Estimates from a network trained on simulations for possibly hypothetical materials (not simulated directly):

formula; symmetry; theory; remark; result
two-layer AcTe₂Se slab; -; ML-r²SCAN+rVV10; this method failed a lab check; ideal work of separation 0.361 J m⁻²
Mo-N-Co glass (11 at.% N and 8 at.% Co, balance Mo); -; ML-r2SCAN meta-GGA; a learned potential made the glass; volumetric mass density 9.64 g/cm^3
monoclinic Au₆GeSc₃(101̄) surface; P2₁/m; ML-r2SCAN meta-GGA; -; WF 4.27 eV
Si-Mg-Sc-O glass (cation ratio Si:Mg:Sc = 80:11:9); -; an ML model of a learned potential; -; volumetric mass density 2.35 g/cm^3
NbAu₂(112̄0)/CaHI(001) interface; -; ML-r²SCAN+rVV10 with HSE06 band edges; this method failed a lab check; n-type Schottky barrier height 1.20 eV
hexagonal Au₂CuSn₆(213̄0) surface; P6̄2m; ML-r2SCAN meta-GGA; -; WF 4.26 eV
LiAg2Bi3S6; C2/m; ML-r²SCAN and r²SCAN+rVV10; -; total (electronic + ionic) dielectric constant 96
tetragonal MgO₆PV; P4̄m2; ML-r2SCAN meta-GGA; -; optical dielectric constant calculated with r2SCAN 4.32
orthorhombic MoO₃Sm; Pnma; ML-PBEsol+U; without LO-TO splitting; maximum zone-center phonon frequency (no LO-TO splitting) 661 1/cm
tetragonal Ga₂Pd₅Th; I4/mmm; ML-r2SCAN meta-GGA; -; bare plasma frequency ωpl 3.82 eV
PbTi₀.₂₅Ge₀.₇₅O₃/BaZrO₃ interface, (001) orientation, at the in-plane lattice constant of Ca₀.₅Pb₀.₅Zr₀.₅Ge₀.₅O₃; -; an ML model of a dielectric-dependent hybrid + SOC; this method failed a lab check; VBO (PbTi₀.₂₅Ge₀.₇₅O₃ relative to BaZrO₃) 1.15 eV
NdN(100)/AlN(101̄0); -; ML-r²SCAN+rVV10 with HSE06 band edges; 4f levels left out; VBO (NdN relative to AlN) 1.56 eV